Learned estimates of DFT results.

trigonal Ga1 S15 Se3 Ta1 W8 in P-3m1, trigonal by ML-r²SCAN -> predicted band gap 1.11 eV
tetragonal Cu2 Ni5 V1 in I4/mmm, tetragonal by ML-r²SCAN -> bulk modulus 211 GPa
trigonal Br20 Po3 Pt1 Ru3 S2 Sn1 in P-3m1, trigonal by ML-r2SCAN+rVV10 -> ΔH_f -0.48 eV/atom
(SiO2)0.609(HfO2)0.304(Ta2O5)0.087 glass by ML-r2SCAN with HSE06's shift (remark: a learned potential made the glass; this method failed a lab check) -> predicted band gap energy by the Tauc method 5.38 eV
P63/mmc V2GaC(0001) on R3m KNO3(11-20) by ML-r2SCAN+rVV10 with HSE06 band edges (remark: this method failed a lab check) -> n-type barrier height 1.09 eV
trigonal Ba1 Co1 F6 Pd1 in P-31c, trigonal by ML-r2SCAN+U (remark: without LO-TO splitting) -> highest phonon wavenumber at q = 0 (without LO–TO splitting) 481 cm^-1
CaTiF6 in R-3 by ML-r²SCAN -> effective mass (holes) 14.4 mₑ
Ga6Ge38Si15Se10S31 glass by an ML model of a learned potential -> density 3.48 g cm⁻³
monoclinic I3 N2 Rh1 Sr6 in C2/m, monoclinic by ML-r2SCAN+rVV10 -> electron effective mass m* 1.70 mₑ
orthorhombic As1 Cd2 Se2 Y1 in Imm2, orthorhombic, temperature: 300 by ML-r2SCAN+rVV10 -> κ_L (avg., isotopically pure, 300 K, r2SCAN-BTE) 3.5 W/m-K
orthorhombic cesium cadmium tribromide in Pnma, orthorhombic by ML-r²SCAN -> r2SCAN high-frequency relative permittivity 3.43
HfO2/crystalline Ti3WN4 interface, with 4.5 O/nm² at the interface by ML-r²SCAN (remark: a learned potential made the glass; this method failed a lab check) -> gate electrode EWF 4.94 eV